Estimates from a network trained on simulations for known or invented materials:

| Crystal | Space group | Functional | Result |
|---|---|---|---|
| Rb2La2CeO6 | C2/m | ML-r2SCANh | enthalpy of formation -3.09 eV atom⁻¹ |
| CoMnAl2O6 | P-1 | ML-r2SCAN+U | shear modulus μ 104 GPa |